Rough figures, taken from calculations and perturbed at random

approximate HSE06 run on HfZrO4 [Pc], C_{O}-N_{O} associate, atomically ordered alloy (remark: a level of C_O–N_O may be missing) finished: E(-/3-) - E_VBM = 4.44 eV
approximate HSE06 run on monoclinic HfO2 [P21/c], S_{O}-S_{O} associate (remark: a level of S_O–S_O may be missing) finished: binding energy of the complex for S_{O} (q = 0) + S_{O} (q = +2) → (S_{O}-S_{O}) (q = +2) (positive = bound) = 1.1 eV
approximate HSE06 run on corundum (Al2O3), Ca_{Al}-Y_{Al} associate finished: binding energy of the complex for Ca_{Al} (q = -1) + Y_{Al} (q = 0) → (Ca_{Al}-Y_{Al}) (q = -1) (positive = bound) = 0.28 eV
approximate HSE06 run on hexagonal La2O3, V_{La}-V_{O} associate finished: binding energy of the complex for V_{La} (q = -3) + V_{O} (q = +1) → (V_{La}-V_{O}) (q = -2) (positive = bound) = 0.99 eV
approximate HSE06 run on diamond cubic Si, In_{Si}-Cu_{i} associate finished: binding energy of the complex for In_{Si} (q = -1) + Cu_{i} (q = +1) → (In_{Si}-Cu_{i}) (q = 0) (positive = bound) = 0.53 eV
approximate HSE06 run on HfSiO4 [I41/amd], N on O's site next to N on O's site (remark: the host may rearrange around N_O–N_O(+3)) finished: E(3+/2+) - E_VBM = 1.6 eV
approximate HSE06 run on zinc-blende GaAs [F-43m], Sn on Ga's site next to Sn on Ga's site finished: binding energy of the complex for Sn_{Ga} (q = +1) + Sn_{Ga} (q = +1) → (Sn_{Ga}-Sn_{Ga}) (q = +2) (positive = bound) = -0.57 eV
approximate HSE06 run on ZrSiO4 [I41/amd], vacancy of O next to a vacancy of Si (remark: v_O–v_Si can rearrange into a lower defect; v_Si can rearrange into a lower defect) finished: binding energy of the complex for V_{O} (q = +2) + V_{Si} (q = -4) → (V_{O}-V_{Si}) (q = -2) (positive = bound) = 5.44 eV
approximate HSE06 run on InGaZnO4 [P2/m], Sn_{In}-V_{O} associate, atomically ordered alloy finished: E(3+/+) - E_VBM = 2.02 eV
approximate HSE06 run on monoclinic Ga2O3, Al_{Ga}-O_{i} associate finished: E(0/2-) - E_VBM = 2.9 eV
approximate HSE06 run on 3C-SiC [F-43m], O on C's site next to a vacancy of Si (remark: v_Si can rearrange into a lower defect) finished: binding energy of the complex for O_{C} (q = 0) + V_{Si} (q = -1) → (O_{C}-V_{Si}) (q = -1) (positive = bound) = 4.65 eV
approximate HSE06 run on wurtzite GaN [P63mc], Al on Ga's site next to interstitial N finished: E(3+/2+) - E_VBM = -0.32 eV
approximate HSE06 run on baddeleyite (ZrO2), Al_{Zr}-Si_{Zr} associate finished: binding energy of the complex for neutral defects (positive = bound) = 1.14 eV
approximate r2SCAN run on Nb [Im-3m], W migration by the vacancy mechanism, bcc, on Nb's site, paired with a vacancy of Nb finished: migration barrier in all three dimensions = 1.12 eV
approximate HSE06 run on wurtzite ZnO [P63mc], Ag_{Zn}-Mg_{Zn} associate finished: binding energy of the complex for Fermi level at the conduction band minimum (positive = bound) = 0.32 eV
approximate HSE06 run on BN [F-43m], Ge migration by the interstitial mechanism, zinc-blende, charge 0 finished: migration barrier in all three dimensions = 6.51 eV
approximate HSE06 run on cubic Y2O3 [Ia-3], F_{O}-V_{O} associate finished: binding energy of the complex for F_{O} (q = +1) + V_{O} (q = +2) → (F_{O}-V_{O}) (q = +3) (positive = bound) = -0.53 eV
approximate r2SCAN run on β-Si3N4, migration of the aluminum interstitial, q = +1 finished: migration barrier along [0 0 1] = 0.14 eV
approximate HSE06 run on bixbyite In2O3 [Ia-3], Ga on In's site next to N on O's site finished: binding energy of the complex for Ga_{In} (q = 0) + N_{O} (q = +3) → (Ga_{In}-N_{O}) (q = +3) (positive = bound) = 0.77 eV
approximate HSE06 run on cubic Sc2O3, N_{O}-H_{i} associate finished: E(3+/0) - E_VBM = 2.02 eV
approximate HSE06 run on zinc blende GaP [F-43m], O_{P}-Si_{Ga} associate (remark: O_P–Si_Ga(-2) has rearranged away from the named sites) finished: binding energy of the complex for Fermi level at the conduction band minimum (positive = bound) = 1.52 eV
approximate HSE06 run on cubic diamond (C), B_{C}-Sn_{C} associate finished: E(+/0) - E_VBM = 0.93 eV
approximate HSE06 run on diamond-cubic Ge, C_{Ge}-S_{Ge} associate finished: binding energy of the complex for C_{Ge} (q = 0) + S_{Ge} (q = +1) → (C_{Ge}-S_{Ge}) (q = +1) (positive = bound) = 0.66 eV
approximate HSE06 run on alpha-quartz SiO2, S_{O}-F_{i} associate finished: E(0/-) - E_VBM = 3.9 eV